Output of a DFT surrogate (not simulated directly)

Task: estimate the ML-r2SCAN+rVV10 with HSE06 band edges result for barium zirconate (100) (Pm-3m) with a Sr3SiO(001) (Pnma) overlayer.
Answer: valence offset (film less substrate) 4.42 eV

Q: What does ML-r2SCAN+rVV10 with HSE06 band edges give for calcium oxide (100) (Fm-3m) with a copper zinc germanium sulfide (001) (I-42m) overlayer?
A: The valence offset (film less substrate) is 1.34 eV.

Task: estimate the ML-r2SCAN+rVV10 with HSE06 band edges result for HgCdTe2(001) (P-4m2) [zincblende (100)] with a strontium disulfide (001) (I4/mcm) overlayer.
Answer: valence offset (film less substrate) -0.46 eV

Task: estimate the ML-r2SCAN+rVV10 with HSE06 band edges result for P3121 AlPO4(0001) on Pa-3 RuSe2(100).
Answer: valence offset (film less substrate) -2.62 eV

Q: What does ML-r2SCAN+rVV10 with HSE06 band edges give for titanium dioxide (100) (P42/mnm) with a bismuth silicon oxide (100) (I23) overlayer, lattice match 2?
A: The valence offset (film less substrate) is 0.57 eV.

Q: What does ML-r2SCAN+rVV10 with HSE06 band edges give for SmSI(0001) (R-3m) with a cadmium sulfide (110) (F-43m) overlayer (remark: 4f levels left out)?
A: The valence offset (film less substrate) is 0.24 eV.

Task: estimate the ML-r2SCAN+rVV10 with HSE06 band edges result for P63mc PbI2(0001) [4H polytype] on Pnnm InS(010).
Answer: valence offset (film less substrate) 0.21 eV

Task: estimate the ML-r2SCAN+rVV10 with HSE06 band edges result for silica(10-11) (P3221) with a potassium phosphide (0001) (P63/mmc) overlayer, lattice match 4.
Answer: valence offset (film less substrate) 5.94 eV

Q: What does ML-r2SCAN+rVV10 with HSE06 band edges give for Fddd RuAl2(111) on P63/mmc Sc2O2S(0001)?
A: The valence offset (film less substrate) is 2.80 eV.

Q: What does ML-r2SCAN+rVV10 with HSE06 band edges give for aluminum nitride (11-20) (P63mc) with a magnesium indium sulfide (100) (Fd-3m) overlayer?
A: The valence offset (film less substrate) is 0.18 eV.

Task: estimate the ML-r2SCAN+rVV10 with HSE06 band edges result for ScAlN2(100) (Pmc21) [wurtzite (11-20)] with a Ba5Nb4O15(0001) (P-3m1) overlayer.
Answer: valence offset (film less substrate) -2.76 eV

Task: estimate the ML-r2SCAN+rVV10 with HSE06 band edges result for R3m MoS2(0001) on C2/c PrNbO4(22-1) (remark: 4f levels left out).
Answer: valence offset (film less substrate) 2.12 eV

Q: What does ML-r2SCAN+rVV10 with HSE06 band edges give for SrIn2P2(0001) (P63/mmc) with a tin monosulfide (100) (Pnma) overlayer, lattice match 2?
A: The valence offset (film less substrate) is -0.63 eV.

Task: estimate the ML-r2SCAN+rVV10 with HSE06 band edges result for F-43m BeSe(110) on F-43m AlP(100).
Answer: valence offset (film less substrate) -0.19 eV

Task: estimate the ML-r2SCAN+rVV10 with HSE06 band edges result for zinc tin arsenide (110) (I-42d) with a RbSmS2(10-14) (R-3m) overlayer (remark: 4f levels left out).
Answer: valence offset (film less substrate) -1.38 eV

Task: estimate the ML-r2SCAN+rVV10 with HSE06 band edges result for barium orthotitanate (001) (P21/c) with a zirconium silicate (100) (I41/amd) overlayer.
Answer: valence offset (film less substrate) -1.35 eV

Q: What does ML-r2SCAN+rVV10 with HSE06 band edges give for Pm-3m KMgF3(110) on Pnnm FeP2(010), fit 2?
A: The valence offset (film less substrate) is -5.22 eV.

Task: estimate the ML-r2SCAN+rVV10 with HSE06 band edges result for vanadium pentoxide (001) (P21/m) with a barium magnesium fluoride (010) (Cmc21) overlayer.
Answer: valence offset (film less substrate) 0.13 eV

Task: estimate the ML-r2SCAN+rVV10 with HSE06 band edges result for P42/mnm MgF2(101) on Fd-3m CoAl2O4(100).
Answer: valence offset (film less substrate) -3.70 eV

Task: estimate the ML-r2SCAN+rVV10 with HSE06 band edges result for CaMg2Bi2(0001) (P-3m1) with a magnesium telluride (10-10) (P63mc) overlayer, lattice match 2.
Answer: valence offset (film less substrate) -1.94 eV

Task: estimate the ML-r2SCAN+rVV10 with HSE06 band edges result for carbon(111) (Fd-3m) with a CaSnF6(01-12) (R-3) overlayer.
Answer: valence offset (film less substrate) -3.75 eV

Q: What does ML-r2SCAN+rVV10 with HSE06 band edges give for lanthanum oxysulfide (01-11) (P-3m1) with a barium titanate (100) (Amm2) overlayer?
A: The valence offset (film less substrate) is -0.97 eV.

Q: What does ML-r2SCAN+rVV10 with HSE06 band edges give for Ba2ZrO4(001) (I4/mmm) with a Ca3Ti2O7(110) (Cmc21) overlayer?
A: The valence offset (film less substrate) is -0.56 eV.

Task: estimate the ML-r2SCAN+rVV10 with HSE06 band edges result for platinum(II) sulfide (101) (P42/mmc) with a BaMg2As2(0001) (P-3m1) overlayer.
Answer: valence offset (film less substrate) 0.05 eV